Neither calculated nor measured, every value below is a machine-learned model's estimate of what the named method would find. Some random noise has been added.

Within surrogate r2SCAN meta-GGA, the relaxed work of adhesion for Cr(110) bonded to N-ended antiperovskite-structured Ti3AlN(001) with 9.9e14 atoms/cm² of Cl in between (remark: not checked against measurements) comes to 0.6 J/m^2.
The surrogate r2SCAN meta-GGA result for the segregation energy (energy change on moving the dopant from inside the semiconductor to its most stable interface site) of the a-Ta0.9Nb0.1O2.5/Si(001) heterointerface hosting Se at a site normally held by Si (remark: an idealized interface; a learned potential made the glass) is -1.41 eV.
With exchange and correlation described by surrogate HSE06 hybrid DFT, the binding energy E_b for neutral pair from neutral constituents (> 0 is attractive) for the scandium-yttrium pair (Sc_i–Y_W) in tungstenite (WS2) (P6_3/mmc, #194) is 1.9 eV.
As for the TiN(001)/fluorite-structured ThO2(110) boundary decorated with 9.8 atoms of N per square nanometre (remark: not checked against measurements), the relaxed work of separation with surrogate r2SCAN meta-GGA comes out at 0.13 J/m^2.
